SnSr4Se2S3 (R-3m), H at an interstitial site (H(i)) by an ML model of the study of a defect (r2SCAN, against HSE06's band edges) (remark: further charges may be stable) -> defect formation energy E_f (EF at midgap, most favorable chemical potentials) 1.65 eV
Ca5BaSe6 (C2/m), Ba self-interstitial (Ba(i)), growth conditions giving the lowest defect formation energy by ML-r2SCAN+rVV10 with HSE06 band edges (remark: further charges may be stable) -> formation energy (EF = Eg/2) 3.59 eV